Predictions of a model fitted to DFT

Calculations on CaYNbVO6 (No. 7) with ML-r²SCAN+U+rVV10 yield a highest magnetic moment on any atom of 2.07 μ_B. Calculations on tungsten tantalum molybdenum oxide (W12Ta3MoO28) (No. 1) with ML-r2SCAN meta-GGA yield a highest magnetic moment on any atom of 1.47 μ_B. With ML-r2SCAN meta-GGA, we obtain for cesium molybdenum germanide (CsMo6Ge2) (No. 123) a highest magnetic moment on any atom of 0.155 μ_B. With ML-r²SCAN+U+rVV10, we obtain for MgCrF8 (I4/m) a highest magnetic moment on any atom of 1.37 μ_B. With ML-r2SCAN meta-GGA, we obtain for chromium tantalum oxide (Cr2TaO3) (No. 189) a highest magnetic moment on any atom of 2.86 μ_B. With ML-r2SCAN meta-GGA, we obtain for thallium cobalt fluoride (Tl2CoF4) (No. 139) a highest magnetic moment on any atom of 2.58 μ_B. Calculations on NiMn2Ti3(NbO4)6 (R3) with ML-r²SCAN+U yield a highest magnetic moment on any atom of 4.2 μ_B. With ML-r2SCAN meta-GGA, we obtain for the Ti-Co-Zn compound Ti3Co2Zn2 (No. 139) a highest magnetic moment on any atom of 1.41 μ_B. With ML-r2SCAN meta-GGA, we obtain for KLa12Sn2CoS24 (No. 148) a highest magnetic moment on any atom of 2.15 μ_B. With ML-r2SCAN meta-GGA, we obtain for yttrium vanadium tungsten carbide (YVW2C4) (No. 164) a highest magnetic moment on any atom of 0.52 μ_B. With ML-r²SCAN+rVV10, we obtain for the Ce-Sr compound Ce3Sr (No. 221) a highest magnetic moment on any atom of 1.22 μ_B. Calculations on SrMnGeO5 (Amm2) with ML-r²SCAN+U+rVV10 yield a highest magnetic moment on any atom of 2.54 μ_B. Calculations on CaAc3La3CuO10 (No. 1) with ML-r²SCANh yield a highest magnetic moment on any atom of 0.369 μ_B. With ML-HSE06 hybrid DFT, we obtain for BiNiO4 (Pna21) a highest magnetic moment on any atom of 1.17 μ_B. Calculations on gadolinium palladium oxide (Gd2Pd2O5) (No. 227) with ML-r2SCAN meta-GGA yield a highest magnetic moment on any atom of 7.0 μ_B. Calculations on Mn2NiGe2BrO2F7 (No. 14) with ML-r²SCAN+U yield a highest magnetic moment on any atom of 4.2 μ_B.